{"compound": "Rb2Na4Mg2O5", "space_group": "P42/mnm", "method": "ML-r²SCAN shifted to the HSE06 gap", "direct optical absorption onset E_onset at 10 μm⁻¹ [eV]": 4.8}
{"compound": "Ba6Al3Ni2P6Pt7", "space_group": "Fmmm", "method": "ML-r²SCAN+rVV10", "abs. cross section per particle volume (small sphere in water, 700–1350 nm) [μm²/μm³]": 6.9}
{"compound": "Sb8H19ClGaSi", "space_group": "P-1, No. 2", "method": "ML-r²SCAN+rVV10", "energy spacing of the two uppermost valence bands [eV]": 0.31}
{"compound": "CdGa3Bi2", "space_group": "C2/c, No. 15", "method": "ML-r²SCAN+rVV10", "interband imaginary permittivity ε″ at 3 eV": 13}
{"compound": "NaZn(CO3)(OH)", "space_group": "Pc, No. 7", "system": "at 300 K", "method": "ML-DFT-r2SCAN", "wavenumber below which vibrational modes carry 90% of the heat current [cm-1]": 161}
{"compound": "Sc5Ti4Ga", "space_group": "P4/mmm, No. 123", "method": "ML-DFT-r2SCAN", "interband imaginary permittivity ε″ at 5 eV": 5.7}
{"compound": "Y5AgPdSe4", "space_group": "P6_3/mmc, No. 194", "method": "ML-DFT-r2SCAN", "interband imaginary permittivity ε″ at 0.75 eV": 37}
{"compound": "Ba3Ac8Mn3At2S17", "space_group": "I4/mcm, No. 140", "method": "ML-r²SCAN+rVV10 shifted to the HSE06 gap", "direct optical absorption onset E_onset at 1 μm⁻¹ [eV]": 3.0}
{"compound": "melt-quenched amorphous 66.3ZnO–25ZrO2–8.7Ga2O3 (mol%)", "method": "ML-r²SCAN with HSE06's shift", "remark": "a learned potential made the glass; this method failed a lab check", "refractive index at a wavelength of 633 nm": 2.02}
{"compound": "C8H8O4Zn", "space_group": "P-1, No. 2", "system": "at 300 K", "method": "ML-DFT-r2SCAN", "κ_ph with boundary scattering for 100 nm grains [W m⁻¹ K⁻¹]": 1.5}
{"compound": "CaTiRuTe", "space_group": "Amm2, No. 38", "method": "ML-DFT-r2SCAN", "resistivity scaling figure of merit ρλ for the best axis [×10⁻¹⁶ Ω m²]": 29}
{"compound": "HfFeBi", "space_group": "P-62m", "method": "ML-DFT-r2SCAN", "rms band velocity at the Fermi level [×10⁵ m/s]": 2.5}
{"compound": "Pt9Cu2Se", "space_group": "P4/mmm, No. 123", "method": "ML-DFT-r2SCAN", "minimum unscreened ħω_p over polarizations [eV]": 3.4}
{"compound": "CaCr6InSi6", "space_group": "P4/m", "method": "ML-DFT-r2SCAN", "resistivity scaling figure of merit ρλ for the best axis [×10⁻¹⁶ Ω m²]": 33}
{"compound": "Y2AgZn4Al3", "space_group": "P-4m2", "method": "ML-DFT-r2SCAN", "Young modulus [GPa]": 107}
{"compound": "Pr4Zn5Ge6", "space_group": "Cmc2_1, No. 36", "method": "ML-DFT-r2SCAN", "bulk resistivity × electron mean free path [×10⁻¹⁶ Ω m²]": 142}
{"compound": "Fr2NiF5", "space_group": "P4/mmm, No. 123", "method": "ML-r²SCAN+U", "electron eff. mass (ab plane) [m_e]": 25}
{"compound": "In5Zn4Fe", "space_group": "P4/mmm, No. 123", "method": "ML-DFT-r2SCAN", "average elastic wave velocity v_m [km s⁻¹]": 1.8}
{"compound": "ScTiMn2Ga4", "space_group": "P-6m2, No. 187", "method": "ML-DFT-r2SCAN", "ferromagnetic stabilization energy relative to the lowest competing magnetic order [meV per magnetic atom]": -17}
{"compound": "TaNb3Co2Cu9Ni3", "space_group": "C2/m", "method": "ML-DFT-r2SCAN", "μ_0M_s [T]": 0.01}
{"compound": "sodium hexafluorophosphate", "space_group": "R-3m, No. 166", "method": "ML-r²SCAN+rVV10", "hole effective mass m_h* in the (001) plane [m_e]": 5}
{"compound": "Sn5Ge5Se2S8", "space_group": "Im-3m, No. 229", "system": "at 300 K", "method": "ML-DFT-r2SCAN", "phononic thermal diffusivity [mm²/s]": 0.7}
{"compound": "CrSbS", "space_group": "P2_13, No. 198", "method": "ML-DFT-r2SCAN", "predicted direct band gap with SOC [eV]": 1.1}
{"compound": "Na26ScNb7O32", "space_group": "P1, No. 1", "method": "ML-DFT-r2SCAN", "volume [Å³ per atom]": 13}